Estimates, from a fitted model

Each compound, then its ML-estimated formation enthalpy [eV/atom]
CaW0.02S0.98O4: -2.5
MgN: -0.69
Co3Se2: -0.25
Cu0.95Mn0.05H: 0.08
LiSr3BrO3: -2.8
IrBi3: -0.13
Nb2.1Ta0.9Sb7: -0.30
AuBrO2: -0.15
Cl6NaRb2Y: -2.5
MnRhB: -0.39
EuMgF4: -4.0
Na2Pr2IrO6: -2.5
SiAu2: -0.05
ClH2NaO: -1.5
Co3Nb: -0.15
CuHgSF: -0.8